formula & symmetry & functional & effective mass of electrons in the (001) plane [mₑ] \\
\hline
trigonal Cs$_2$Sn$_2$Ge$_2$O$_7$ & P-3m1 & ML-r2SCAN meta-GGA & 0.5 \\
trigonal RaLaPuO$_6$ & P-31c & ML-r2SCAN meta-GGA & 19 \\
K2SnF6 & P4/mnc & ML-r2SCAN+rVV10 & 0.7 \\
trigonal CaAgIrF$_6$ & P-31c & ML-r2SCAN meta-GGA & 0.7 \\
Cs2LaReN4 & I-4 & ML-r2SCAN meta-GGA & 0.8 \\
rhombohedral Na$_3$La$_3$ZrSe$_8$ & R-3m & ML-r2SCAN meta-GGA & 0.6 \\
trigonal Na$_2$LiAl$_3$Mo$_6$O$_{24}$ & P-3m1 & ML-r2SCAN+U & 6 \\
tetragonal BaIn$_2$Te$_4$ & P4/nbm & ML-r2SCAN+rVV10 & 0.27 \\
tetragonal CaCd$_2$GeSe$_4$ & I-42m & ML-r2SCAN meta-GGA & 0.4 \\
rhombohedral Li$_2$Zr$_3$OF$_{12}$ & R-3m & ML-r2SCAN meta-GGA & 27 \\
trigonal Cs$_2$Ti(PO$_4$)$_2$ & P-3 & ML-r2SCAN meta-GGA & 4 \\
RaAlSnH & P3m1 & ML-r2SCAN meta-GGA & 0.16 \\
hexagonal Nd(OH)$_3$ & - & ML-r2SCAN meta-GGA & 0.6 \\
hexagonal WSeS & P-6m2 & ML-r2SCAN+rVV10 & 0.3 \\
PuH2Br & R-3m & ML-r2SCAN+rVV10 & 17 \\
rhombohedral K$_2$FrBiF$_6$ & R3 & ML-r2SCAN meta-GGA & 1.7 \\
Ca4SnSe5 & I4 & ML-r2SCAN meta-GGA & 0.4 \\
trigonal BiSF & P3m1 & ML-r2SCAN+rVV10 & 0.3 \\
trigonal BaNaScRu$_3$Br$_{18}$ & P-31c & ML-r2SCAN+rVV10 & 15 \\
trigonal CaVSbO$_6$ & P-31c & ML-r2SCAN meta-GGA & 1.0 \\
LaYO2Te & R3 & ML-r2SCAN meta-GGA & 1.3 \\
rhombohedral SrMn(SO$_4$)$_2$ & R-3 & ML-r2SCAN+U & 0.5 \\
Cs3RbK4I8 & R-3m, No. 166 & ML-r2SCAN+rVV10 & 0.4 \\
tetragonal BaGa$_2$Te$_4$ & P4/nbm & ML-r2SCAN+rVV10 & 0.25 \\